## Fe8Al in Pm-3n
ML-r²SCAN results
magnetization: 2.224 T